Estimates, from a fitted model

# ML-estimated bulk modulus [GPa]; ML-estimated coefficient of thermal conductivity [W/(cm K)]; ML-estimated melting point [K]; ML-estimated Young modulus [GPa]; ML-estimated Debye temperature Θ_D [K]
Mn₈Nb 130 0.09 1604 195 427
Re₂O 340 0.29 2393 377 408
K₂RbNbAlF₁₁ 29 0.012 810 44.0 300
CuCl₀.₃Sb₀.₇ 57 0.072 838 56 208
Cu₂NiMn₂Se₂O₂ 80 0.018 1264 82 243
NdAlMg₄ 47 0.18 985 65 325
Al₇Tm₄ 90 0.17 1690 140 375
KAg₃S₂ 41 0.0047 1069 37.3 190